Surrogate-model predictions

Sb2O3(100) with an Ag(001) overlayer
functional: estimated r²SCAN+rVV10
remark: this method failed a lab check: a work of adhesion's change between two substrates
interfacial work of separation: 0.45 J/m2